- NH4EuP4O12 (C2/c): ML-DFT-r2SCAN hole effective mass 20 m₀
- Si2SnGe2O9 (P2/m): ML-DFT-r2SCAN hole effective mass 5 m₀
- HgRuO4 (P21/c): ML-DFT-r2SCAN hole effective mass 3 m₀
- C9H20LiN3O2S (P-1): ML-r²SCAN+rVV10 hole effective mass 13 m₀
- SrDy2Al2O7 (I4/mmm): ML-DFT-r2SCAN hole effective mass 1.5 m₀
- K3ReN3 (P21/c): ML-DFT-r2SCAN hole effective mass 9 m₀
- K2MgBe4SnH12Ru2 (Cmcm): ML-DFT-r2SCAN hole effective mass 2.6 m₀
- Cu3Ga3Si5As8Ag4 (I-4): ML-HSE06 with spin-orbit coupling where it matters, averaged at 300 K, over all directions average effective mass of holes with the HSE06 hybrid functional 0.4 m₀